Surrogate-model predictions

{"formula": "tetragonal CuAlSe2 (101) covered by tetragonal NbP (103)", "xc": "ML-predicted r2SCAN+rVV10", "remark": "this method failed a lab check: work of separation", "W_sep [J/m²]": 0.96}
{"formula": "CuZn (110) on top of Y-terminated YB2 (11−21)", "xc": "ML-predicted r2SCAN+rVV10", "remark": "this method has passed no lab check, and failed one on pairs that react", "W_sep [J/m²]": 2.08}
{"formula": "orthorhombic Ni3B (010) covered by β-Mo2N (100)", "xc": "ML-predicted r2SCAN+rVV10", "W_sep [J/m²]": 4.18}
{"formula": "trigonal TiSe2 (0001) covered by hexagonal Be (0001)", "xc": "ML-predicted r2SCAN+rVV10", "W_sep [J/m²]": 0.41}
{"formula": "Pd (001) on top of LaOCl (001)", "xc": "ML-predicted r2SCAN+rVV10", "remark": "this method failed a lab check: a work of adhesion's change between two substrates", "W_sep [J/m²]": 0.74}
{"formula": "WC-type ZrTe (11-20) covered by orthorhombic ZrPtGe (101)", "xc": "ML-predicted r2SCAN+rVV10", "W_sep [J/m²]": 2.23}
{"formula": "rhombohedral InF3 (01-12) covered by tetragonal Hf5Te4 (110)", "xc": "ML-predicted r2SCAN+rVV10", "remark": "this method failed a lab check: work of separation", "W_sep [J/m²]": 1.08}
{"formula": "cubic SrF2 (110) covered by chalcopyrite CuAlTe2 (110)", "xc": "ML-predicted r2SCAN+rVV10", "W_sep [J/m²]": 0.75}
{"formula": "cubic YB12 (100) covered by orthorhombic Ir2Si (010)", "xc": "ML-predicted r2SCAN+rVV10", "W_sep [J/m²]": 3.7}
{"formula": "I4/mcm Zr2Si(001) on P42/mnm ZnF2(100)", "xc": "ML-predicted r2SCAN+rVV10", "remark": "this method failed a lab check: work of separation", "W_sep [J/m²]": 2.8}
{"formula": "Fd-3m NdPt2(100) on Fm-3m InTe(100)", "xc": "ML-predicted r2SCAN+rVV10", "W_sep [J/m²]": 1.79}
{"formula": "β-PbF2 (110) covered by monoclinic BaBiO3 (10-1)", "xc": "ML-predicted r2SCAN+rVV10", "W_sep [J/m²]": 0.96}